Rough figures, taken from calculations and perturbed at random

crystal; space group; system; functional; remark; (-1/-2) defect level above the top of the valence band [eV]
HfO2; Pca21; Ti on Hf's site next to a vacancy of Hf; approximate HSE; "the host may rearrange around Ti_Hf–v_Hf(-1); Ti_Hf–v_Hf can rearrange into a lower defect"; 1.89